Compound	Symmetry	Theory	Mean electron effective mass [electron masses]
Eu2GeSe4	P21	ML-r2SCAN+rVV10	0.7
triclinic Ga2SeS5	P1	ML-r2SCAN+rVV10	0.8
weberite-type cadmium pyroantimonate	-	ML-r2SCAN meta-GGA	0.22
triclinic C17F13N3O	P-1	ML-r2SCAN+rVV10	5
triclinic C12H14O2	P-1	ML-r2SCAN+rVV10	4
Sn5Zr4TiO15	P1	ML-r2SCAN meta-GGA	6
ZrTiI6	C2/m	ML-r2SCAN+U+rVV10	1.6
monoclinic Ba3ZrS5	C2	ML-r2SCAN+rVV10	0.7
orthorhombic CdPt3O6	Cmmm	ML-r2SCAN meta-GGA	2.3
monoclinic CaNiAg5Mo2F17	C2/m	ML-r2SCAN+U	4
double perovskite Sr2YbRuO6	-	ML-r2SCAN+rVV10	14
orthorhombic SrLi4Hf2F14	Pnma	ML-r2SCAN meta-GGA	11
orthorhombic BiAg2F11	Ibam	ML-r2SCAN meta-GGA	2.3
Tl3VCl6	P21/c	ML-r2SCAN+U+rVV10	11
Hf7Al3GaHg7N18	P21	ML-r2SCAN+rVV10	0.3
rhombohedral V16Si7CO56	R-3	ML-r2SCAN meta-GGA	9
tetragonal GaMoIrO6	P42nm	ML-r2SCAN+U	2.2
KBi(SO4)2	P-3	ML-r2SCAN meta-GGA	1.6
monoclinic CaMn2(PO4)2	C2/c	ML-r2SCAN+U	0.5
Sc(BF4)3	P63/m	ML-r2SCAN meta-GGA	20
monoclinic EuMnSiO5	C2/c	ML-r2SCAN meta-GGA	7
La2YScO6	P21/c	ML-r2SCAN meta-GGA	2.2
RbWH2Cl8	Pmn21	ML-r2SCAN+rVV10	6
Fr2NaLaF6	Fm-3m	ML-r2SCAN meta-GGA	0.8
orthorhombic Hf3Zr3Se4S8	Pbcn	ML-r2SCAN+rVV10	1.0
tetragonal SrCoCrO4	P4122	ML-r2SCAN+U	6
trigonal Ba2GaRuO6	P-3m1	ML-r2SCAN meta-GGA	5
triclinic Na4ZnAgSbAu	P-1	ML-r2SCAN meta-GGA	0.4
monoclinic Hg2As2Se6	C2/c	ML-r2SCAN+rVV10	0.5
RbGd2CuS4	Cmcm	ML-r2SCAN meta-GGA	0.7
C8H12I2N4Se2	P-1	ML-r2SCAN+rVV10	4
CsCa2B5H20	P42/nmc	ML-r2SCAN meta-GGA	1.2